Estimates for ideal, clean interfaces

ML-predicted r2SCAN+rVV10 run on Cu2ZnGeSe4 (101) [I-42m] on a LiBr (100) [Fm-3m] substrate finished: work of interfacial separation = 0.2 J/m²